Q: What does ML-r2SCAN+rVV10 with HSE06 band edges give for Fm3̄m BaF₂(110) covered by Fd3̄m Si(110), coincidence cell 2?
A: The valence band offset Ev(Si) − Ev(BaF₂) is 5.6 eV.

Task: estimate the ML-r2SCAN+rVV10 with HSE06 band edges result for Pnna BiNbO₄(010) covered by P3̄m1 MgI₂(0001).
Answer: valence band offset Ev(MgI₂) − Ev(BiNbO₄) -0.8 eV

Q: What does ML-r2SCAN+rVV10 with HSE06 band edges give for P4₃2₁2 Cu₂S(101) covered by F4̄3m GaP(110)?
A: The valence band offset Ev(GaP) − Ev(Cu₂S) is 0.0 eV.

Q: What does ML-r2SCAN+rVV10 with HSE06 band edges give for Fm3̄m PbTe(110) covered by P2₁/c XeF₄(102̄)?
A: The valence band offset Ev(XeF₄) − Ev(PbTe) is -3.0 eV.

Q: What does ML-r2SCAN+rVV10 with HSE06 band edges give for P63/mmc BN(0001) on I-42d CuBS2(103)?
A: The valence band offset Ev(BN) − Ev(CuBS₂) is -0.9 eV.

Task: estimate the ML-r2SCAN+rVV10 with HSE06 band edges result for Fd-3m Ge(100) on F-43m ZnTe(110).
Answer: valence band offset Ev(Ge) − Ev(ZnTe) 0.9 eV

Task: estimate the ML-r2SCAN+rVV10 with HSE06 band edges result for I4̄2d AgAlTe₂(110) covered by R3̄m RbLuO₂(101̄4).
Answer: valence band offset Ev(RbLuO₂) − Ev(AgAlTe₂) -1.2 eV

Q: What does ML-r2SCAN+rVV10 with HSE06 band edges give for P4₂/mnm SnO₂(100) covered by F4̄3m BP(100), coincidence cell 2?
A: The valence band offset Ev(BP) − Ev(SnO₂) is 2.9 eV.

Q: What does ML-r2SCAN+rVV10 with HSE06 band edges give for Fm3̄m RbH(100) covered by P4/mmm K₂PdCl₄(001)?
A: The valence band offset Ev(K₂PdCl₄) − Ev(RbH) is -1.9 eV.

Q: What does ML-r2SCAN+rVV10 with HSE06 band edges give for P4₂/mmc PtS(110) covered by R3̄m CuRhO₂(101̄4)?
A: The valence band offset Ev(CuRhO₂) − Ev(PtS) is -0.3 eV.

Q: What does ML-r2SCAN+rVV10 with HSE06 band edges give for P-1 HfZrO4(110) [baddeleyite (110)] on P63/mmc SrCuAs(0001), fit 3?
A: The valence band offset Ev(HfZrO₄) − Ev(SrCuAs) is -4.8 eV.

Q: What does ML-r2SCAN+rVV10 with HSE06 band edges give for I4̄2d CuBS₂(103) covered by Pcca BiGaO₃(001), coincidence cell 2?
A: The valence band offset Ev(BiGaO₃) − Ev(CuBS₂) is -1.5 eV.

Q: What does ML-r2SCAN+rVV10 with HSE06 band edges give for Pnna BiNbO4(010) on P42/mnm SnO2(100)?
A: The valence band offset Ev(BiNbO₄) − Ev(SnO₂) is 1.6 eV.

Task: estimate the ML-r2SCAN+rVV10 with HSE06 band edges result for P4mm BaTiO₃(110) covered by Pm3̄m PbTiO₃(110).
Answer: valence band offset Ev(PbTiO₃) − Ev(BaTiO₃) 0.7 eV

Task: estimate the ML-r2SCAN+rVV10 with HSE06 band edges result for F4̄3m CdTe(110) covered by Cmcm Sr₃Sn₂O₇(100).
Answer: valence band offset Ev(Sr₃Sn₂O₇) − Ev(CdTe) -1.8 eV

Task: estimate the ML-r2SCAN+rVV10 with HSE06 band edges result for P4̄m2 AlGaAs₂(001) [zincblende (100)] covered by Fm3̄m NaF(100).
Answer: valence band offset Ev(NaF) − Ev(AlGaAs₂) -5.3 eV

Task: estimate the ML-r2SCAN+rVV10 with HSE06 band edges result for Fd3̄m Si(100) covered by R3̄c Fe₂O₃(0001).
Answer: valence band offset Ev(Fe₂O₃) − Ev(Si) -2.0 eV

Task: estimate the ML-r2SCAN+rVV10 with HSE06 band edges result for Pnma MgB4(100) on P-3m1 SrMg2Sb2(0001).
Answer: valence band offset Ev(MgB₄) − Ev(SrMg₂Sb₂) 1.0 eV

Q: What does ML-r2SCAN+rVV10 with HSE06 band edges give for I4/mmm Na4OI2(001) on P-3m1 SnS2(0001)?
A: The valence band offset Ev(Na₄OI₂) − Ev(SnS₂) is 1.5 eV.

Q: What does ML-r2SCAN+rVV10 with HSE06 band edges give for Cmc2₁ Bi₂SiO₅(110) covered by P4̄3m Cu₃TaSe₄(110)?
A: The valence band offset Ev(Cu₃TaSe₄) − Ev(Bi₂SiO₅) is 1.7 eV.

Task: estimate the ML-r2SCAN+rVV10 with HSE06 band edges result for F4̄3m CdS(100) covered by Pnma Sr₂Ge(001).
Answer: valence band offset Ev(Sr₂Ge) − Ev(CdS) 2.0 eV

Q: What does ML-r2SCAN+rVV10 with HSE06 band edges give for Pca2₁ HfO₂(110) covered by R3̄m RbLuSe₂(101̄1)?
A: The valence band offset Ev(RbLuSe₂) − Ev(HfO₂) is 2.4 eV.

Q: What does ML-r2SCAN+rVV10 with HSE06 band edges give for R-3m KLaTe2(0001) on C2/c Nb2O5(001)?
A: The valence band offset Ev(KLaTe₂) − Ev(Nb₂O₅) is 4.1 eV.

Task: estimate the ML-r2SCAN+rVV10 with HSE06 band edges result for C2 BaTi₂O₅(101̄) covered by Pm3̄m SrTiO₃(110).
Answer: valence band offset Ev(SrTiO₃) − Ev(BaTi₂O₅) -0.1 eV